Machine-learning estimates, not calculations

- P63/mmc Zr3Al3C5 (0001)/P21/c MoO2 (100): ML-predicted r2SCAN+rVV10 W_sep 2.78 J/m²